A fitted model's guesses for materials that may not exist.

[ML-r²SCAN] Fe7Pd (Fm-3m, cubic): interband ε2 (3 eV) = 14.4
[ML-r²SCAN] In3Se4 (C2/m, monoclinic): interband ε2 (3 eV) = 9.3
[ML-r²SCAN] CNp (Cmme, orthorhombic): interband ε2 (3 eV) = 12.0
[ML-r²SCAN] SnGa2AgCa (Imm2, orthorhombic): interband ε2 (3 eV) = 18.4
[ML-r²SCAN] PdHf5 (Cmmm, orthorhombic): interband ε2 (3 eV) = 12.1
[ML-r²SCAN] Ag9Cu3Ga6In2La4 (Cmcm, orthorhombic): interband ε2 (3 eV) = 10.0
[ML-r²SCAN] Au6ZrSc5 (Immm, orthorhombic): interband ε2 (3 eV) = 7.59
[ML-r²SCAN] ordered ScAu2Ga0.5Al1.5 (P-4m2, tetragonal): interband ε2 (3 eV) = 13.3
[ML-r²SCAN] CoFeZn2Mn2 (P4/mmm, tetragonal): interband ε2 (3 eV) = 13.7
[ML-r²SCAN] NiCu3CrY3P7 (P1, triclinic): interband ε2 (3 eV) = 13.2
[ML-r²SCAN] Al6Rh4Sr (P-6m2, hexagonal): interband ε2 (3 eV) = 9.6
[ML-r²SCAN+rVV10] Y4SbSi2Se (P2/m, monoclinic): interband ε2 (3 eV) = 9.0
[ML-r²SCAN] Ru6Sn3Al4Mn2Dy6 (C2/c, monoclinic): interband ε2 (3 eV) = 14.9
[ML-r²SCAN] Li3Zr4ScPt8 (Amm2): interband ε2 (3 eV) = 13.6
[ML-r²SCAN] SnGaLaCa (F-43m, cubic): interband ε2 (3 eV) = 10.1
[ML-r²SCAN] AlTi2Ge3 (Amm2, orthorhombic): interband ε2 (3 eV) = 20.9
[ML-r²SCAN] Pt2Ag3In3Mg9Ba4 (Cmmm, orthorhombic): interband ε2 (3 eV) = 7.75
[ML-r²SCAN] MgCu2B2 (Fddd): interband ε2 (3 eV) = 8.9
[ML-r²SCAN] cubic Laves phase Rh2Yb: interband ε2 (3 eV) = 11.3
[ML-r²SCAN] Cu2Pd8Sb (C2/m): interband ε2 (3 eV) = 10.5
[ML-r²SCAN] In2PtNi (P-3m1, trigonal): interband ε2 (3 eV) = 10.4
[ML-r²SCAN] Co2BaSbN (Cmcm, orthorhombic): interband ε2 (3 eV) = 9.2
[ML-r²SCAN] AlPd3Ba2 (Cmcm, orthorhombic): interband ε2 (3 eV) = 9.9
[ML-r²SCAN] Sn3Co16Sc12Mg4Ca4 (P4/mbm, tetragonal): interband ε2 (3 eV) = 13.3